Machine-learning estimates, not calculations

Calculations on a film of hexagonal magnesium(0001) on thortveitite-type indium disilicate (110) with ML-r2SCAN+rVV10 (remark: this method failed a lab check: work of separation) yield a work of separation of 1.85 J/m².
Calculations on P-6m2 WC(10-10) on Pm-3m PrHg(111) with ML-r2SCAN+rVV10 yield a work of separation of 2.97 J/m².
Calculations on a film of cubic rubidium auride oxide (110) on orthorhombic cesium lead bromide (010) with ML-r2SCAN+rVV10 yield a work of separation of 0.79 J/m².
Calculations on Pt(111) on B-ended ScB2(11−21) (aluminium diboride structure) with ML-r2SCAN+rVV10 (remark: this method has passed no lab check, and failed one on pairs that react) yield a work of separation of 4.99 J/m².
With ML-r2SCAN+rVV10, we obtain for a film of C49 hafnium digermanide (010) on anti-ThCr2Si2-type La2BiO2(103) a work of separation of 1.48 J/m².
With ML-r2SCAN+rVV10, we obtain for a film of rutile-type iridium oxide (110) on monoclinic Nb6C5(021) a work of separation of 3.16 J/m².
Calculations on the CuPd(110)/Y-terminated aluminium diboride-structured yttrium diboride (11−21) interface with ML-r2SCAN+rVV10 (remark: this method has passed no lab check, and failed one on pairs that react) yield a work of separation of 2.91 J/m².
Calculations on a film of tetragonal CuBSe2(101) on cubic rubidium auride oxide (100) with ML-r2SCAN+rVV10 yield a work of separation of 0.86 J/m².